ML estimates for possibly hypothetical materials (not first-principles results).

According to ML-r2SCAN, CaAg2ZnF6 [No. 14] has an isochoric specific heat at 298 K of 0.521 J/(g K). At the ML-r2SCAN level, Al5B8 [I4/mmm] shows a volume of 9.35 Å³/atom. At the ML-r²SCAN+rVV10 level, Lu6LaSb3Te2 [No. 12] shows an interband ε2 (1.5 eV) of 6.4. According to ML-HSE06, C18H14O4Se3 [No. 4] has a predicted band gap with spin-orbit coupling of 3.12 eV. At the ML-r2SCAN level, Y2Mg3Zn3Ga13Pt3 [No. 115] shows an elastic constant (C12) of 56 GPa. According to ML-r²SCAN+rVV10 with HSE06 band edges, P42/nmc HgI2(001) on Fm-3m CaSe(100) has a conduction offset (film less substrate) of -2.25 eV. According to ML-r²SCAN+U, Mn(SeO4)2 [No. 146] has a distance to the next conduction band of its spin of 0.04 eV. According to ML-r²SCAN+rVV10, a film of Sn(100) on ZnO(11−20) (wurtzite structure) (remark: this method failed a lab check) has a work of adhesion (at most twice the metal's surface energy) of 0.89 J/m². According to ML-r2SCAN, Cu3VSe4 [P-43m] has a hole density of states mass of 1.60 m_e. According to ML-r2SCAN, Ca2Al(CO3)F5 [P21/c] has a reflectance below the gap of 0.0405. According to ML-r2SCAN, Sr4YScIn2S10 [No. 113] has a strongest infrared line's intensity of 1376 km/mol. At the ML-HSE06 level, Cu2CdZrS4 [No. 31] shows a density of 4.46 g/cm³. According to ML-r2SCAN, La3InS6 [Cmc21] (at 300 K) has a lattice thermal conductivity of 2.82 W/(m K). According to ML-r2SCAN, the (100) surface of Nb4FeP [P4/mcc] has a tensile surface stress averaged over directions of 2.07 N/m. At the ML-HSE06 level, Al3VGa2Pb4ClO12 [No. 2] shows a reflectance below the gap of 0.132. At the ML-r²SCAN+U level, FeCo8SbO16 [No. 2] shows a magnon bandwidth of 25 meV. According to ML-r2SCAN, Pd2Co2AlSn3 [Cm] has a permittivity at 633 nm (ε1) of 1.3. At the ML-r2SCAN level, Mg5Pd2Ca [No. 55] shows a daylight through a 10 nm film of 38.3 %. At the ML-r²SCAN shifted to the HSE06 gap level, LuRhO3 [Pnma] shows an efficiency of an ideal solar cell 0.5 μm thick by direct absorption of 6.5 %. At the ML-r2SCAN level, YGa3CuAg6B3Se14 [No. 166] shows a Young's modulus of 41.3 GPa. According to ML-r2SCAN, CsK2Al3Te2Mo4O24 [No. 2] (300 K) has a median speed (heat carriers) of 1.98 km/s. According to ML-r2SCAN, scandium diboride (ScB2) [No. 71] has a colour CIELAB (L*) of 67.8. At the ML-r2SCAN level, CRh5Pd4 [P4/mmm] shows a rms Fermi velocity of 3.47 ×10⁵ m/s. At the ML-r2SCAN level, a neutral iron monovacancy (VFe) in Fe2IrGe [No. 216] shows a change of the net moment by a vacancy of -2.227 μB. According to ML-HSE06 + SOC, the junction between InAs0.3125P0.6875 and InAs0.75Sb0.25 on InP(001) has a predicted second layer's gap of 0.119 eV. According to ML-r2SCAN, Au7AlSi2 [No. 22] has a Poisson ratio of 0.410. At the ML-r²SCAN+rVV10 level, rhombohedral RbSmO2(0001) on a tetragonal Cu2CdSnS4(001) substrate shows a shortest distance across of 3.33 Å. At the ML-r2SCAN level, TaPt5Ga4 [No. 47] shows a daylight through a 10 nm film of 28.4 %. According to ML-r2SCAN, TiRuRhAl [No. 216] has a longitudinal sound speed of 7.04 km/s. At the ML-r2SCAN level, KRbMg3H8 [No. 20] shows a magnetic moment of 0.000 μB/atom. At the ML-r²SCAN+rVV10 level, SrGaI2 [No. 123] shows a hole density of states mass of 0.81 m_e. According to ML-r2SCAN, Co2Cu8Pd4Rh [No. 164] has a states at Fermi level with spin-orbit coupling of 0.461 per eV per atom.